Output of a DFT surrogate.

ML-rev-vdW-DF2 run on NdTeS4 (P2/m) finished: formation energy = -0.76 eV per atom